Within ML-r2SCAN, amorphous (SiO₂)₀.₆₁₁(Al₂O₃)₀.₂₀₈(Y₂O₃)₀.₁₈₁ (remark: a learned potential made the glass) is found to have an estimated band gap (tail states included) of 4.6 eV.

Within ML-HSE06, amorphous Ga₂₁Se₇₉ (remark: a learned potential made the glass) is found to have an estimated gap without tail states of 1.8 eV.